Surrogate-model predictions

Q: What does surrogate r2SCAN give for Co atom at an interstitial site, q = +1 in ZrO2 (space group P21/c) (monoclinic)?
A: The migration barrier is 2.81 eV.

Q: What does ML-HSE06 hybrid DFT give for a vanadium interstitial adjacent to a H interstitial in α-Al2O3?
A: The binding energy (neutral defects, energy cost of separating the pair) is 3.2 eV.

Q: What does surrogate HSE06 give for As on O's site next to La on Hf's site in HfZrO4 (space group Pc) (an ordered alloy)?
A: The complex binding energy with E_F at mid-gap is 0 eV.

Q: What does ML-predicted r2SCAN give for N substituting Si and migrating via a Si vacancy with charge 0 in SiC (space group F-43m) (3C)?
A: The migration energy is 6.18 eV.

Task: estimate the ML-estimated HSE06 result for a complex of the Si_N substitutional defect and one Zr atom in place of a host B atom at nearest-neighbour separation in bulk hexagonal BN.
Answer: pair binding energy at total charge +1 1.21 eV

Q: What does estimated HSE06 give for a nearest-neighbor pair of a F interstitial and La replacing a Ga atom in beta-Ga2O3 (space group C2/m) (remark: shallow levels aren't counted)?
A: The +1/0 ionization level above the VBM is 0.73 eV.

Q: What does ML-predicted HSE06 give for Cd on Si's site next to Sc on Si's site in diamond cubic Si (space group Fd-3m) (remark: shallow levels aren't counted)?
A: The +1/0 thermodynamic level (from VBM) is 0.17 eV.

Task: estimate the ML-r2SCAN result for Bi on interstitial sites [+5] in monoclinic HfO2.
Answer: activation energy for migration 2.4 eV

Task: estimate the ML-HSE06 result for a complex of an As_N substitution and an extra, interstitial K atom in wurtzite AlN (remark: shallow levels aren't counted).
Answer: (+2/+1) level measured from the valence band maximum 0.81 eV

Q: What does ML-HSE06 give for interstitial Co next to interstitial Fe in diamond-cubic Ge (space group Fd-3m)?
A: The binding energy evaluated at the conduction band's bottom is 0.26 eV.

Task: estimate the estimated HSE06 result for a complex of an extra H atom between lattice sites and the Y_Ga substitutional defect at nearest-neighbour separation in alpha-GaN (remark: shallow levels aren't counted).
Answer: ε(+1/-1) referenced to the valence band edge 2.83 eV

Task: estimate the estimated HSE06 result for Ga on the In sublattice adjacent to one Te atom in place of a host O atom in bixbyite In2O3 (remark: shallow levels aren't counted).
Answer: +6/+4 charge-state transition energy above the VBM 0.57 eV

Task: estimate the estimated HSE06 result for Zn on Y's site next to interstitial N in cubic Y2O3 (space group Ia-3) (remark: shallow levels aren't counted).
Answer: -1/-2 ionization level above the VBM 3.13 eV

Q: What does ML-predicted HSE06 give for a Br atom occupying an O site paired with a Mg atom occupying a Ti site in rutile TiO2 (remark: shallow levels aren't counted)?
A: The thermodynamic charge transition level (+3/+1) from the valence band is 0.47 eV.

Q: What does estimated HSE06 give for potassium substituting for silicon paired with substitutional phosphorus on the silicon sublattice in zinc-blende SiGe (an ordered alloy)?
A: The binding energy (positive if they attract) (K_Si(-3) + P_Si(+1) → K_Si–P_Si(-2)) is 0.96 eV.

Q: What does ML-predicted HSE06 give for a complex of the P-on-Al substitution and substitutional Cl on the O site at nearest-neighbour separation in rhombohedral LaAlO3?
A: The energy lowering upon pairing, Cl_O(+1) + P_Al(0) → Cl_O–P_Al(+1) is 0.48 eV.

Q: What does ML-estimated HSE06 give for Ti at a Hf site paired with Zn at a Hf site in hafnon, HfSiO4?
A: The neutral binding energy is 0.23 eV.

Task: estimate the ML-predicted HSE06 result for the first-neighbour pair formed by Si at a site normally held by P and the K_In substitutional defect in zinc-blende InP.
Answer: defect-pair binding energy for K_In(+2) + Si_P(-1) → K_In–Si_P(+1) 1.15 eV